Output of a DFT surrogate (not calculations):

formula & space group & case & method & remark & result \\
\hline
GaAs$_{1-x}$Sb$_{x}$ (x = 0.3125)/In$_{x}$Ga$_{1-x}$P (x = 0.75), (001) orientation, at the in-plane lattice constant of GaAs & - & - & ML-HSE06 + SOC & this method failed a lab check & hole barrier from the first layer into the second 0.84 eV \\
BL Ni$_{2}$Al$_{2}$Se$_{5}$ & - & - & ML-r²SCAN+rVV10 & this method failed a lab check & work of separation 0.288 J/m² \\
Cu2 P2 Se1 Te1 & #47 & - & ML-HSE & - & estimated band gap 0.00 eV \\
Fm-3m YH2(110) on P63mc GaN(10-10) & - & - & ML-r²SCAN+rVV10 with HSE06 band edges & this method failed a lab check & electron barrier 0.74 eV \\
N4 Ti5 Y1 & #12 & - & ML-r²SCAN & - & plasma frequency 2.83 eV \\
monoclinic As$_{2}$Te$_{3}$(100)/monoclinic BiVO$_{4}$(010) stack & - & - & ML-r²SCAN+rVV10 & this method failed a lab check & work of separation 0.30 J/m² \\
I41md NbAs(001) on R-3m RbNdS2(10-14) & - & - & ML-r²SCAN+rVV10 with HSE06 band edges & this method failed a lab check; 4f levels left out & electron barrier 0.41 eV \\
BL ScPS$_{4}$ & - & - & ML-r²SCAN+rVV10 & this method failed a lab check & work of separation 0.229 J/m² \\
CaZr$_{x}$Ge$_{1-x}$O$_{3}$ (x = 0.5)/Ba$_{x}$Sr$_{1-x}$TiO$_{3}$ (x = 0.5), (001) orientation, at the in-plane lattice constant of SrZr$_{0.75}$Sn$_{0.25}$O$_{3}$ & - & - & an ML model of a dielectric-dependent hybrid + SOC & this method failed a lab check & electron barrier from the first layer into the second -2.17 eV \\
ScNi$_{5}$ in contact with Si(001) & - & - & ML-r²SCAN & - & interface energy -0.94 J/m² \\
B2 K1 Nb1 O6 & #148 & - & ML-r²SCAN & - & electronic permittivity by r2SCAN 3.33 \\
MnV8Au3O23 & C2/c & - & ML-r²SCAN+U & - & shear modulus 18.9 GPa \\
Cr6 Ge5 In3 Ti26 & #115 & (100) surface & ML-r²SCAN & - & surface energy 1.88 J/m² \\
ThOsH6 & R-3m & - & ML-r²SCAN+rVV10 & - & shear modulus 55 GPa \\
Na1 Nd1 O12 Pb2 Ti4 & #6 & - & ML-HSE & - & electronic permittivity 5.39 \\
Mg8Ge5Te13O3 & P-1 & - & ML-r²SCAN and r²SCAN+rVV10 & - & static permittivity 15.6 \\
amorphous Ge$_{44}$Te$_{32}$S$_{24}$ & - & - & ML-r²SCAN+rVV10 & a learned potential made the glass & Young's modulus 26.9 GPa \\
Al(111) on Li2SiO3(100) (lithium metasilicate structure) & - & - & ML-r²SCAN+rVV10 with HSE06 band edges & - & electron barrier 2.48 eV \\
ZnFe3Sn7BiSb2Au4 & I4/mmm & - & ML-r²SCAN & - & energy of formation 0.05 eV per atom \\
Cs8 F14 Rb3 Tl3 & #88 & - & ML-HSE & - & estimated band gap 5.29 eV \\
cubic BeS(110)/rhombohedral RbDyO$_{2}$(0001) stack & - & - & ML-r²SCAN+rVV10 with HSE06 band edges & 4f levels left out & valence offset (film less substrate) -3.01 eV \\
Al4 As7 Ga4 P1 & #9 & - & ML-HSE & - & shear modulus 46.0 GPa \\
P63/mmc Ta2GaC(0001) on Imma SiB3(100) & - & - & ML-r²SCAN+rVV10 with HSE06 band edges & this method failed a lab check & electron barrier 0.85 eV \\
monoclinic TaSb$_{2}$(10$\bar{1}$)/tetragonal ZnGeP$_{2}$(110) interface & - & - & ML-r²SCAN+rVV10 with HSE06 band edges & this method failed a lab check & electron barrier 1.13 eV \\
Ge4 Sc4 Y5 & #87 & - & ML-r²SCAN & - & estimated band gap 0.00 eV \\
Ag2 Al1 Sr8 & #8 & (20$\bar{1}$) surface & ML-r²SCAN & - & surface energy 0.42 J/m² \\
largely disordered La3Cu on amorphous ZrO2 with 7 O/nm² between them & - & - & ML-r²SCAN & a learned potential made the glass; this method failed a lab check & effective work function 3.50 eV \\
Ba2 O5 Se1 & #62 & neutral vacant barium site, barium-rich environment & ML-r²SCAN+rVV10 & - & defect formation energy 9.52 eV \\
Ti8Si2C3N3 & P2/c & - & ML-r²SCAN & - & shear modulus 153 GPa \\
Co7 In13 La2 & #8 & (20$\bar{1}$) surface & ML-RPBE & - & adsorption energy of CH3 by RPBE 0.62 eV \\
Re3 Ti5 & #123 & (001) surface & ML-r²SCAN & - & adsorption energy of S by r2SCAN -3.88 eV \\
InGaSe2 & Pnma & (100) surface & ML-r²SCAN+rVV10 & - & surface energy 0.38 J/m² \\